Surrogate-model predictions

crystal & space group & case & theory & remark & result \\
\hline
wurtzite AlN & P6$_{3}$mc, no. 186 & lutetium atom occupying an aluminum lattice site adjacent to interstitial cobalt & estimated hybrid DFT (HSE06) & shallow levels aren't counted & E(0/-1) - E$_{VBM}$ 5.1 eV \\
wurtzite GaN & - & carbon atom occupying a nitrogen lattice site adjacent to the nitrogen self-interstitial & ML-estimated hybrid DFT (HSE06) & shallow levels aren't counted & E(+3/+2) - E$_{VBM}$ 0.4 eV \\
corundum (Al$_{2}$O$_{3}$) & - & carbon atom occupying an aluminum lattice site adjacent to a tin atom occupying an aluminum lattice site & ML-estimated hybrid DFT (HSE06) & shallow levels aren't counted & E(-2/-3) - E$_{VBM}$ 6.14 eV \\
zinc-blende Si$_{0.5}$Ge$_{0.5}$ & F$\bar{4}$3m, no. 216 & zinc atom occupying a silicon lattice site adjacent to a vacant silicon site, an ordered alloy & ML-hybrid DFT (HSE06) & shallow levels aren't counted & E(0/-1) - E$_{VBM}$ 0.31 eV \\
h-BN & - & arsenic atom occupying a boron lattice site adjacent to a tungsten atom occupying a boron lattice site & ML-estimated hybrid DFT (HSE06) & shallow levels aren't counted & E(+2/+1) - E$_{VBM}$ 1.85 eV \\
zinc-blende GaP & F-43m & Ni on Ga's site next to O on P's site & estimated hybrid DFT (HSE06) & shallow levels aren't counted & E(0/-2) - E$_{VBM}$ 1.83 eV \\
wurtzite ZnO & P6$_{3}$mc, no. 186 & interstitial hydrogen adjacent to the zinc self-interstitial & ML-estimated hybrid DFT (HSE06) & shallow levels aren't counted & E(+3/+1) - E$_{VBM}$ 2.21 eV \\
alpha-quartz GeO2 & P3121 & Cl on O's site next to Mo on Ge's site & ML-hybrid DFT (HSE06) & - & E$_{b}$ for Fermi level at the host's own trapped hole's level (> 0 is attractive) -1.21 eV \\
zinc-blende ZnSe & F$\bar{4}$3m, no. 216 & silver atom occupying a zinc lattice site adjacent to a fluorine atom occupying a selenium lattice site & ML-predicted hybrid DFT (HSE06) & - & E$_{b}$ for neutral defects (> 0 is attractive) 2.93 eV \\
orthorhombic YF$_{3}$ & - & vacancy-assisted diffusion of substitutional oxygen on fluorine sites, 2- charge state & ML-estimated hybrid DFT (HSE06) & - & migration barrier 2.57 eV \\
alpha-quartz SiO2 & P3221 & Al on Si's site next to As on O's site & ML-estimated hybrid DFT (HSE06) & - & E$_{b}$ for p-type limit, E$_{F}$ = E$_{v}$ (> 0 is attractive) 5 eV \\
monoclinic ZrO$_{2}$ & P2$_{1}$/c, no. 14 & carbon atom occupying a zirconium lattice site adjacent to an indium atom occupying a zirconium lattice site & ML-hybrid DFT (HSE06) & shallow levels aren't counted & E$_{CBM}$ - E(-1/-3) 0.89 eV \\